Formula	Symmetry	Method	Remark	Highest Γ-point phonon frequency [cm^-1]
hafnium zinc cadmium sulfide HfZnCdS$_{4}$	C2/m	ML-r2SCAN0	without LO-TO splitting	382